Na3Yb2CrO6 in No. 12
functional: ML-r2SCAN+U
conduction-band density-of-states effective mass: 22.5 mₑ

Cu2HfSe3 in P21/m
functional: ML-r2SCAN+rVV10
conduction-band density-of-states effective mass: 1.64 mₑ